Throughout this document, values are a machine-learned model's estimates of what the named functional would produce, not calculations or measurements. Some random noise has been added.

Applied to a film of titanium aluminide (101) on Hf-terminated strontium hafnate (101) (orthorhombic perovskite structure) with B at an areal density of 12.1 nm^-2 at the interface (remark: not checked against measurements), surrogate r2SCAN meta-GGA gives the interfacial work of separation (both surfaces relaxed, impurity retained by the one that binds it more strongly) as 1.07 J m-2.
The surrogate HSE06 hybrid DFT value of the E_bind (isolated defects minus complex) for neutral defects for a nearest-neighbor Cu_{i}–Pd_{i} pair in wurtzite BeO is 1.7 eV.
When a Ni interstitial adjacent to substitutional Mo (Ni(i)–Mo(Si)) in Si is treated with surrogate HSE06 hybrid DFT, the E_bind for neutral pair from neutral constituents (> 0 is attractive) is 1.4 eV.
The surrogate r2SCAN meta-GGA value of the work of separation (relaxed, with the impurity staying on whichever surface gives the lower energy) for the tin(100)/silicon nitride (0001) (β-silicon nitride structure) stack with 2.7 atoms/nm² of O between the layers (remark: not checked against measurements) is 0.68 J m-2.
The surrogate r2SCAN+rVV10 result for the relaxed work of separation (cost per unit area of detaching the film, with the impurity on the more favourable face) of the ruthenium(0001)/Si-terminated lanthanum oxyorthosilicate (010) (X1 oxyorthosilicate structure) stack with an amount of Cl equivalent to 1/2 ML between the layers (remark: this method failed a lab check: a work of adhesion's change between two substrates) is 0.7 J m-2.
The surrogate r2SCAN meta-GGA result for the interfacial dopant segregation energy of vanadium nitride (rock salt) on silicon(110) with a single Ag interstitial at the interface (remark: an idealized interface) is -1.0 eV.
